Surrogate-model predictions for real and hypothetical materials (not calculations)

La3Co2AgIn3 (P-62m, No. 189) by ML-r²SCAN -> predicted energy gap 0.00 eV